These notes report only estimates from a machine-learned model of what the named methods would give, not calculations or measurements. Some random noise has been added.

For an interstitial B atom and substitutional As on the N site in adjacent positions in the wurtzite AlN lattice, the complex binding energy (sum of the two neutral formation energies minus that of the neutral pair) at the ML-predicted HSE06 level of theory is 0.5 eV.
Using ML-predicted r2SCAN, we find that the work of separation after relaxation for the RuAl(110)/Sr-ended orthorhombic perovskite-type SrHfO3(101) interface after the addition of 9.0e14 F atoms per square centimetre (remark: not checked against measurements) is 1.30 J/m2.
Based on ML-predicted r2SCAN, the interface segregation energy (lowest-energy interface site minus semiconductor bulk site) for a single C interstitial at the interface of Ge(001) with an overlayer of ErSi (CrB type) (remark: an idealized interface) is estimated at about -3.09 eV.
Next is Na at an interstitial site in the first coordination shell of a single As atom replacing Ca in CaF2, where ML-predicted HSE06 puts the binding energy (drop in energy from two distant neutral defects to one neutral pair) at about 1.1 eV.
